Pd6BaAs2 [P4/mmm, tetragonal] by ML-r²SCAN -> reflectance at 450 nm 49.4 %
AsSe2 [P-1] by ML-r²SCAN+rVV10 shifted to the HSE06 gap -> direct-transition absorption coefficient α(589 nm) 8.0 per μm